Estimated by a model fitted to DFT

## 4H-SiC, Ge on Si's site next to interstitial H
ML-HSE06 results
remark: shallow levels aren't counted
+1/-1 thermodynamic level (from VBM): 1.85 eV

## β-Ga2O3, nearest-neighbour pair of one As atom in place of a host Ga atom and Ge occupying one Ga site
surrogate HSE06 results
remark: shallow levels aren't counted
ε(+3/+1) above the valence band maximum: 2.54 eV

## monoclinic HfO2, interstitial H next to interstitial Mn
ML-HSE06 results
remark: shallow levels aren't counted
ε(+4/+3) referenced to the valence band edge: 1.81 eV

## monoclinic ZrO2, Re_Zr-Li_i pair
ML-predicted HSE06 results
remark: shallow levels aren't counted
energy of the +4/+3 transition above the valence band top: 2.08 eV

## HfZrO4 (space group Pc), Sc_Zr substitutional defect in the first coordination shell of a single Y atom replacing Zr, an ordered alloy
ML-estimated HSE06 results
remark: shallow levels aren't counted
transition level for 0/-2 relative to the VBM: 1.18 eV

## α-Al2O3, nearest-neighbor pair of Fe substituting for Al and Ca at an Al site
ML-estimated HSE06 results
remark: shallow levels aren't counted
transition level above valence band (+2/+1): 0.24 eV